{"formula": "P21/c CaTiSiO5(100) with a Fm-3m CsH(100) overlayer", "xc": "ML-r2SCAN+rVV10 with HSE06 band edges", "valence offset (film less substrate) [eV]": 3.11}